ML-r²SCAN+rVV10 gives 84ZrO₂·16SiO₂ glass (remark: a learned potential made the glass) a Young's modulus of elasticity of 127 GPa.

ML-r²SCAN+rVV10 gives 22.7Ga₂O₃-42.9ZnO-20.9SiO₂-13.5GeO₂ glass (mol%) (remark: a learned potential made the glass) a Young's modulus of elasticity of 88 GPa.

ML-r²SCAN predicts that Co₆₄B₂₂Al₁₀Sc₄ glass (remark: a learned potential made the glass; the modulus is about 15% above a fully relaxed glass's) has a Young's modulus of elasticity of 176 GPa.

ML-r²SCAN+rVV10 predicts that amorphous Al24Se76 (remark: a learned potential made the glass) has a Young's modulus of elasticity of 20.2 GPa.

ML-r²SCAN+rVV10 predicts that amorphous Hf81Sr13Ta6 oxide (remark: a learned potential made the glass) has a Young's modulus of elasticity of 129 GPa.

ML-r²SCAN+rVV10 gives Al₀.₆₅Hf₀.₂₂Si₀.₁₃O₀.₇₃₅N₀.₆₂₆ glass (remark: a learned potential made the glass) a Young's modulus of elasticity of 178 GPa.

ML-r²SCAN+rVV10 predicts that amorphous Si37Al36Ba21La6 oxynitride with 22% N (remark: a learned potential made the glass) has a Young's modulus of elasticity of 88 GPa.

ML-r²SCAN+rVV10 predicts that Al₅₆N₃₃C₄H₇ glass (mass density 2.951 g cm⁻³) (remark: a learned potential made the glass) has a Young's modulus of elasticity of 291 GPa.

ML-r²SCAN+rVV10 gives amorphous As24Ge16P35Se25 (remark: a learned potential made the glass) a Young's modulus of elasticity of 28.2 GPa.

ML-r²SCAN+rVV10 predicts that amorphous Hf70Y30 oxynitride with 15% N (remark: a learned potential made the glass) has a Young's modulus of elasticity of 139 GPa.

ML-r²SCAN+rVV10 predicts that amorphous Si25Ge75 (remark: a learned potential made the glass) has a Young's modulus of elasticity of 88 GPa.

ML-r²SCAN gives Co₇₃P₁₂Ti₁₅ glass (remark: a learned potential made the glass; the modulus is about 15% above a fully relaxed glass's) a Young's modulus of elasticity of 161 GPa.

ML-r²SCAN+rVV10 gives Ga₅₃Te₃₂Se₁₅ glass (remark: a learned potential made the glass) a Young's modulus of elasticity of 43.6 GPa.

ML-r²SCAN+rVV10 gives Ge₃₇Ga₈Se₅₀Te₅ glass (remark: a learned potential made the glass) a Young's modulus of elasticity of 27.9 GPa.

ML-r²SCAN gives W₄₉Ir₄₈Mo₃ glass (remark: a learned potential made the glass; the modulus is about 15% above a fully relaxed glass's) a Young's modulus of elasticity of 222 GPa.

ML-r²SCAN+rVV10 predicts that Al₀.₅₄Si₀.₄₆O₀.₇₂₅N₀.₆₇ glass (remark: a learned potential made the glass) has a Young's modulus of elasticity of 183 GPa.

ML-r²SCAN+rVV10 predicts that 88SiO₂·12SnO₂ glass (remark: a learned potential made the glass) has a Young's modulus of elasticity of 67 GPa.

ML-r²SCAN+rVV10 gives amorphous Si44In43Ga13 oxide (remark: a learned potential made the glass) a Young's modulus of elasticity of 86 GPa.

ML-r²SCAN gives Fe₆₂B₂₁W₁₃Al₄ glass (remark: a learned potential made the glass; the modulus is about 15% above a fully relaxed glass's) a Young's modulus of elasticity of 184 GPa.

ML-r²SCAN+rVV10 predicts that 50ZrO₂-36HfO₂-14TiO₂ glass (mol%) (remark: a learned potential made the glass) has a Young's modulus of elasticity of 140 GPa.

ML-r²SCAN gives Fe₅₅B₂₂Co₂₃ glass (remark: a learned potential made the glass; the modulus is about 15% above a fully relaxed glass's) a Young's modulus of elasticity of 183 GPa.

ML-r²SCAN+rVV10 gives amorphous In34Te66 (remark: a learned potential made the glass) a Young's modulus of elasticity of 25.0 GPa.

ML-r²SCAN+rVV10 predicts that amorphous Zn48Sn30Ga22 oxide (remark: a learned potential made the glass) has a Young's modulus of elasticity of 111 GPa.

ML-r²SCAN predicts that Fe₅₃B₂₉Mo₆W₁₂ glass (remark: a learned potential made the glass; the modulus is about 15% above a fully relaxed glass's) has a Young's modulus of elasticity of 206 GPa.